Estimates for ideal, clean interfaces

We ran estimated r2SCAN+rVV10 on P21/c MoO2(010) on C2/m NbTe2(20-1) and found that its work of separation is 0.33 J/m². We ran estimated r2SCAN+rVV10 on Pnma TiSi(210) on Pm-3m ZrRu(100) and found that its work of separation is 4.05 J/m².